| Crystal | Symmetry | Case | Theory | Remark | Result |
|---|---|---|---|---|---|
| a-SiSbTeSe (atomic ratio Si:Sb:Te:Se = 7:26:47:20) | - | - | ML-HSE06 hybrid DFT | a learned potential made the glass | estimated gap without tail states 1.49 eV |
| Cu2CdGeTe2S2 | C2, no. 5 | B_Ge | ML-r²SCAN with HSE06 band edges | further charges may be stable | (0/1-) level relative to the valence band maximum 0.03 eV |
| LaCu3Mg2 | Cmmm, no. 65 | - | ML-r2SCAN meta-GGA | - | bulk modulus K 68 GPa |
| PdV3S6 | P-1 | - | ML-r²SCAN+D4 | - | estimated energy band gap 0.00 eV |